Learned estimates of DFT results (not first-principles results)

compound; symmetry; method; remark; result
GaCu3S; #40; ML-r²SCAN; -; CIE 1976 lightness 75.8
Al11PtBa; #12; ML-r²SCAN; -; formation energy per atom including spin-orbit coupling -0.24 eV/atom
P63mc BeO(10-10) on P4/nmm AgLaOS(001); -; ML-r2SCAN+rVV10 with HSE06 band edges; -; conduction band step from AgLaOS to BeO 3.52 eV
MgSrAs; #194; ML-r²SCAN; probably metallic, and in good metals electrons carry most of the heat; minimum lattice contribution to the thermal conductivity 0.627 W/(m K)
Gd2PbF8; #12; ML-r²SCAN; -; CB1–CB2 separation within the CBM spin channel 0.06 eV
Pt6Ni2Mo; #12; ML-r²SCAN; -; reflectance at a wavelength of 650 nm 73.3 %
In2SrRa2O6; #139; ML-r2SCAN shifted to the HSE06 gap; -; estimated blueshift of the absorption onset from the bandgap 0.854 eV
Sc9Li3P2N; #166; ML-r²SCAN; -; ε″ (interband, 5 eV) 5.99